Machine-learning estimates, not calculations

Q: What does ML-HSE06 give for Te on O's site next to interstitial K in alpha-quartz SiO2 in P3221 (remark: shallow levels aren't counted)?
A: The transition level ε(-1/+1) measured from the VBM is 6.06 eV.

Task: estimate the ML-estimated HSE06 result for the F-K pair (Fᵢ–Kᵢ) in 4H-carborundum (remark: shallow levels aren't counted).
Answer: transition level ε(0/+2) measured from the VBM 0.55 eV

Q: What does ML-estimated HSE06 give for the Ba-La pair (Ba_Hf–La_Hf) in hafnium zirconate in No. 7 (ordered alloy) (remark: shallow levels aren't counted)?
A: The transition level ε(+1/+2) measured from the VBM is 0.55 eV.

Q: What does ML-estimated HSE06 give for the Se-Na pair (Se_Si–Naᵢ) in diamond cubic elemental silicon (remark: shallow levels aren't counted)?
A: The transition level ε(+1/+2) measured from the VBM is 0.21 eV.

Task: estimate the ML-estimated HSE06 result for the Ni-Zn pair (Ni_In–Zn_In) in c-diindium trioxide (remark: shallow levels aren't counted).
Answer: transition level ε(-1/0) measured from the VBM 1.35 eV

Task: estimate the estimated HSE06 result for the Hf-W pair (Hf_O–W_Hf) in monoclinic hafnium(IV) oxide in No. 14 (remark: shallow levels aren't counted).
Answer: transition level ε(0/+1) measured from the VBM 3.79 eV

Q: What does ML-HSE06 give for the P-Sc pair (P_Mg–Sc_Mg) in rock-salt magnesium monoxide (remark: shallow levels aren't counted)?
A: The transition level ε(0/+2) measured from the VBM is 4.77 eV.

Q: What does ML-predicted HSE06 give for the Li-Nb pair (Li_B–Nb_B) in h-boron nitride in No. 194 (remark: shallow levels aren't counted)?
A: The transition level ε(-1/0) measured from the VBM is 3.41 eV.